Surrogate-model predictions

Q: What does estimated HSE06 give for Co at an interstitial site directly beside C at a site normally held by Si in silicon (remark: shallow levels aren't counted)?
A: The (+1/0) level measured from the valence band maximum is 0.9 eV.

Task: estimate the estimated HSE06 result for an O vacancy next to an extra, interstitial Be atom in monoclinic ZrO2 (remark: shallow levels aren't counted).
Answer: thermodynamic charge transition level (-1/-2) from the valence band 5.13 eV

Q: What does surrogate HSE06 give for interstitial cobalt next to a nitrogen interstitial in alpha-quartz GeO2 (remark: shallow levels aren't counted)?
A: The transition level above valence band (+1/0) is 3 eV.

Q: What does surrogate HSE06 give for one Ta atom in place of a host Si atom directly beside B on the Si sublattice in HfSiO4 (I41/amd) (remark: shallow levels aren't counted)?
A: The -2/-4 level, VBM-referenced is 7.16 eV.

Q: What does surrogate HSE06 give for Al on Sn's site next to interstitial F in rutile SnO2 (remark: shallow levels aren't counted)?
A: The -1/-2 charge-state transition energy above the VBM is 1.88 eV.

Q: What does ML-HSE06 give for a Ti_Al substitution paired with interstitial nickel in α-Al2O3 (remark: shallow levels aren't counted)?
A: The transition level above valence band (+1/0) is 4.32 eV.

Q: What does ML-estimated HSE06 give for Sr on the Ti sublattice paired with the Ta-on-Ti substitution at nearest-neighbour distance in anatase TiO2 (I41/amd) (remark: shallow levels aren't counted)?
A: The transition level above valence band (+1/-1) is 1.28 eV.

Task: estimate the ML-predicted HSE06 result for the nearest-neighbour configuration of an extra Co atom between lattice sites and the Ge_Ga substitutional defect in InGaZnO4 (P2/m) (an ordered alloy) (remark: shallow levels aren't counted).
Answer: position of the +3/+2 level above the VBM 1.45 eV

Q: What does estimated HSE06 give for Bi on Si's site next to Cr on Si's site in SiGe, ordered as zinc blende (the real alloy is random) (remark: shallow levels aren't counted)?
A: The energy of the +1/0 transition above the valence band top is 0.65 eV.

Task: estimate the ML-HSE06 result for a single Al atom replacing Si and an interstitial N atom on neighbouring sites in 4H-SiC (remark: shallow levels aren't counted).
Answer: transition level above valence band (+1/0) 0.53 eV

Task: estimate the ML-HSE06 result for the nearest-neighbour configuration of a vacancy on the Si sublattice and the Zr monovacancy in zircon, ZrSiO4 (remark: shallow levels aren't counted).
Answer: transition level above valence band (-2/-4) 2.3 eV

Task: estimate the ML-HSE06 result for a Cu interstitial beside an As atom occupying a Hf site in monoclinic HfO2 (remark: shallow levels aren't counted).
Answer: +2/0 charge-state transition energy above the VBM 2.93 eV

Q: What does ML-HSE06 give for F on the O sublattice immediately neighbouring the Li-on-Si substitution in orthorhombic Si2N2O (remark: shallow levels aren't counted)?
A: The thermodynamic charge transition level (+1/0) from the valence band is 0.6 eV.

Task: estimate the ML-estimated HSE06 result for a nearest-neighbor pair of a Mn interstitial and Mg in place of one Hf atom in Hf0.5Zr0.5O2 in hafnia's polar orthorhombic form, with Hf and Zr in alternate (001) planes (remark: shallow levels aren't counted).
Answer: E(-1/-2) − E_VBM 4.14 eV

Task: estimate the estimated HSE06 result for a complex of substitutional Mo on the Ga sublattice and the Ga vacancy in beta-Ga2O3 (remark: shallow levels aren't counted).
Answer: position of the +2/+1 level above the VBM 0.95 eV

Task: estimate the ML-predicted HSE06 result for F on O's site next to interstitial Cr in hexagonal La2O3 (remark: shallow levels aren't counted).
Answer: -1/-2 level, VBM-referenced 4.98 eV

Task: estimate the ML-HSE06 result for a Cl interstitial beside Ga replacing an O atom in bixbyite Y2O3 (remark: shallow levels aren't counted).
Answer: 0/-1 charge-state transition energy above the VBM 3.6 eV

Q: What does ML-predicted HSE06 give for Sb at an Al site paired with substitutional Zn on the Al sublattice in wurtzite AlN (remark: shallow levels aren't counted)?
A: The E(+1/-1) − E_VBM is 4.09 eV.

Q: What does surrogate HSE06 give for the nearest-neighbour pair of substitutional Ge on the B site and Mo substituting for B in bulk hexagonal BN (remark: shallow levels aren't counted)?
A: The -1/-2 thermodynamic level (from VBM) is 5.27 eV.

Q: What does surrogate HSE06 give for substitutional B on the Si site as a nearest neighbour of C occupying one Si site in β-Si3N4 (remark: shallow levels aren't counted)?
A: The location of ε(-1/-2) above the valence band edge is 4.54 eV.

Task: estimate the estimated HSE06 result for one Ti atom in place of a host Al atom as a nearest neighbour of the Ta-on-Al substitution in rhombohedral LaAlO3 (R-3c) (remark: shallow levels aren't counted).
Answer: (+2/+1) level measured from the valence band maximum 4.31 eV

Task: estimate the ML-predicted HSE06 result for F on N's site next to S on N's site in wurtzite GaN (remark: shallow levels aren't counted).
Answer: +3/+1 level relative to the VBM 1.94 eV

Q: What does ML-estimated HSE06 give for a single Mg atom replacing Si paired with As on the O sublattice at nearest-neighbour distance in alpha-quartz SiO2 (P3221) (remark: shallow levels aren't counted)?
A: The E(0/-1) − E_VBM is 4.07 eV.

Q: What does ML-estimated HSE06 give for a complex of substitutional La on the Mg sublattice and Na at a Mg site in rock-salt MgO (remark: shallow levels aren't counted)?
A: The thermodynamic charge transition level (+1/0) from the valence band is 0.02 eV.